# Approximate values from a learned model for materials that may not exist

With ML-r2SCAN and r2SCAN+rVV10, we obtain for NbO(AsO4) (P212121) a phonon contribution to the static permittivity of 11.2.

Calculations on Rb2PdS2 (Immm) with ML-r2SCAN and r2SCAN+rVV10 yield a phonon contribution to the static permittivity of 3.22.

Calculations on K₂PdH₂F₈ (P2₁/c) with ML-r2SCAN+U and HSE06 yield a phonon contribution to the static permittivity of 2.54.

With ML-r2SCAN, we obtain for TlAuClF₃ (P1̄) a phonon contribution to the static permittivity of 6.3.

Calculations on palladium selenate (C2/c) with ML-r2SCAN yield a phonon contribution to the static permittivity of 1.44.

Calculations on Cs3RbTe10 (P2/m) with ML-r2SCAN and r2SCAN+rVV10 yield a phonon contribution to the static permittivity of 7.2.

Calculations on arsenic pentaselenide (Fdd2) with ML-r2SCAN and r2SCAN+rVV10 yield a phonon contribution to the static permittivity of 1.12.

With ML-r2SCAN+U and HSE06, we obtain for Sc₆Cr₃In₆MoO₂₄ (Cc) a phonon contribution to the static permittivity of 12.7.